Output of a DFT surrogate for known or invented materials.

Ti6BTeSe4 (space group P4/mmm) was studied in ML-r2SCAN meta-GGA, where its wavelength (dip in reflectance) equals 451 nm.